Task: estimate the ML-r²SCAN result for Tl at infinite dilution in metallic silver (Ag) (#141).
Answer: impurity solution energy relative to its pure element 0.22 eV

Q: What does ML-r²SCAN give for N at infinite dilution in elemental chromium (Cr) (#229)?
A: The impurity solution energy relative to its pure element is 1.14 eV.

Task: estimate the ML-r²SCAN result for La at infinite dilution in titanium (Ti) (#194).
Answer: impurity solution energy relative to its pure element 1.86 eV

Task: estimate the ML-r²SCAN result for Sr at infinite dilution in aluminium (Al) (#229).
Answer: impurity solution energy relative to its pure element 1.58 eV